Within ML-r²SCAN, the dilute limit of Au doping in face-centered cubic Rh is found to have an E_sol relative to the pure solute element of 0.79 eV.
Cs2O2Pb (No. 2) was studied in ML-r²SCAN, where its optical dielectric constant calculated with r2SCAN equals 3.74.
Within ML-r2SCAN+rVV10 with HSE06 band edges, R-3m SrCN2(01-12) on R-3m Ca2PI(0001), fit 2 is found to have a VBM of SrCN2 relative to Ca2PI of 0.37 eV.
2L-CuTe2Cl was studied in ML-r2SCAN+rVV10 (remark: this method failed a lab check), where its ideal work of separation equals 0.329 J m⁻².
Within ML-r²SCAN, BrO2PZn4 (No. 121) is found to have an optical dielectric constant calculated with r2SCAN of 5.48.
Within ML-r2SCAN, quasi-harmonic to first order, Ga3GeNiY (No. 107) is found to have an αV/3 at 300 K (r2SCAN) of 14.7 ×10⁻⁶ K⁻¹.
Within ML-HSE, AuIrSe4 (No. 14) is found to have a predicted band gap of 0.20 eV.
amorphous Ge40Si34Ni26 oxynitride with 63% N was studied in ML-r2SCAN+rVV10 (remark: a learned potential made the glass), where its density equals 4.15 g/cm³.
Within ML-r²SCAN, ScNi on InAlP2(001) is found to have a γ_int of -0.91 J m⁻².
PbS(111) grown on LiF(100) was studied in ML-r2SCAN+rVV10 with HSE06 band edges, where its VBM of PbS relative to LiF equals 5.64 eV.
Within ML-r2SCAN with HSE06's shift, Te-P-Sn glass (32 at.% P and 16 at.% Sn, balance Te) (remark: a learned potential made the glass; this method failed a lab check) is found to have a predicted Tauc bandgap Eg of 0.42 eV.
Within ML-r²SCAN, a (0001)-oriented surface of Ag3Zn5 (No. 193) is found to have a γ_surf of 0.80 J m⁻².